Output of a DFT surrogate for possibly hypothetical materials (not first-principles results)

compound  method  intergranular segregation free energy [eV]
Co with I in solid solution (850 K)  ML-r²SCAN  -1.2